Surrogate-model predictions

- Im-3m Ta(110) on a Fd-3m LaRh2(111) substrate: ML-r²SCAN+rVV10 work of separation 3.3 J m-2
- P4/mmm TiAl(110) on Pm-3m Ti3AlN(100): ML-r²SCAN+rVV10 work of separation 4.2 J m-2
- P63/mmc Mg(10-11) on P6/mmm ZrB2(10-11): ML-r²SCAN+rVV10 work of separation 2.18 J m-2
- Fm-3m VH2(111) on a Fm-3m CeO2(111) substrate: ML-r²SCAN+rVV10 (remark: this method failed a lab check: work of separation) work of separation 1.13 J m-2
- R-3m PdCoO2(01-12) on an I-42d ZnSnP2(101) substrate: ML-r²SCAN+rVV10 (remark: this method failed a lab check: work of separation) work of separation 1.45 J m-2
- BeAl2O4(101)/Pt3Sn(111) interface: ML-r²SCAN+rVV10 (remark: this method failed a lab check: a work of adhesion's change between two substrates) work of separation 1.31 J m-2
- P6_3/mmc BN(0001) on a Fm-3m K2O(110) substrate: ML-r²SCAN+rVV10 work of separation 0.28 J m-2
- Fm-3m HoS(100) on a P6/mmm FeSn(0001) substrate: ML-r²SCAN+rVV10 work of separation 1.82 J m-2
- Fm-3m HfC(100) on a P6_3/mmc Pm(0001) substrate: ML-r²SCAN+rVV10 work of separation 2.37 J m-2
- Fm-3m Na2Te(110) on a P2/c InTaO4(010) substrate: ML-r²SCAN+rVV10 work of separation 1.01 J m-2
- P63/mmc Mo2GaC(0001) on I-42d SiO2(001): ML-r²SCAN+rVV10 (remark: this method failed a lab check: work of separation) work of separation 2.55 J m-2
- P6_3/mmc Ti2GaN(10-11) on a Fm-3m Ir(111) substrate: ML-r²SCAN+rVV10 work of separation 4.35 J m-2
- Pm-3m LaZn(111) on Pnma Ca2Sn(100): ML-r²SCAN+rVV10 (remark: this method failed a lab check: work of separation) work of separation 1.31 J m-2
- Fddd TiGe2(111) on a P6_3/mmc CaIn2P2(10-12) substrate: ML-r²SCAN+rVV10 (remark: this method failed a lab check: work of separation) work of separation 1.25 J m-2
- Pd2Si(11−21)/Co(0001) interface: ML-r²SCAN+rVV10 (remark: this method has passed no lab check, and failed one on pairs that react) work of separation 3.41 J m-2
- Imma Ca3GeO(110) on a R-3 CrI3(0001) substrate: ML-r²SCAN+rVV10 work of separation 0.69 J m-2
- Pmmn Ag3Sn(100) on an I4_1/amd GdVO4(100) substrate: ML-r²SCAN+rVV10 (remark: this method failed a lab check: work of separation) work of separation 0.61 J m-2
- Im-3m Cs(100) on F-43m LiAlGe(110): ML-r²SCAN+rVV10 (remark: this method failed a lab check: work of separation) work of separation 0.59 J m-2
- Im-3m W(110) on a Pm-3m ScPt3(110) substrate: ML-r²SCAN+rVV10 work of separation 5.23 J m-2
- R-3m Ca2Pt3O8(0001) on a 6H SiC(0001)A substrate: ML-r²SCAN+rVV10 work of separation 3.45 J m-2
- Pnma NiGe(101) on a Fddd RuAl2(101) substrate: ML-r²SCAN+rVV10 (remark: this method failed a lab check: work of separation) work of separation 3.22 J m-2
- I4/mmm Pt2Si(112) on a P6_3/mmc Ti3Al(0001) substrate: ML-r²SCAN+rVV10 work of separation 4.15 J m-2
- C2/c Pd5B2(100) on a R-3m B6As(10-11) substrate: ML-r²SCAN+rVV10 (remark: this method failed a lab check: work of separation) work of separation 3.1 J m-2
- Pm-3m YZn(100) on I4/mmm In(001): ML-r²SCAN+rVV10 work of separation 2.31 J m-2
- P6/mmm MgB2(10-11) on an Im-3m Cr(100) substrate: ML-r²SCAN+rVV10 work of separation 3.43 J m-2
- Pm-3n V3Si(100) on a Pm-3m ZrRu(100) substrate: ML-r²SCAN+rVV10 work of separation 5.46 J m-2
- Pm-3m ScRh3(110) on a Pnma GdScO3(100) substrate: ML-r²SCAN+rVV10 (remark: this method failed a lab check: work of separation) work of separation 2.16 J m-2
- Fm-3m TiN(100) on a Pnma CaH2(011) substrate: ML-r²SCAN+rVV10 (remark: this method failed a lab check: work of separation) work of separation 1.25 J m-2
- Y2Si2O7(110)/Al(001) interface: ML-r²SCAN+rVV10 (remark: this method failed a lab check: a work of adhesion's change between two substrates) work of separation 0.92 J m-2
- Pm-3m ScRh3(100) on a Fm-3m Pt(100) substrate: ML-r²SCAN+rVV10 work of separation 5.61 J m-2
- P6/mmm TaB2(10-12) on a Cmcm YSi(001) substrate: ML-r²SCAN+rVV10 work of separation 2.52 J m-2
- Pm-3m FeNi3(111) on a Fm-3m PbSe(111) substrate: ML-r²SCAN+rVV10 (remark: this method failed a lab check: work of separation) work of separation 0.96 J m-2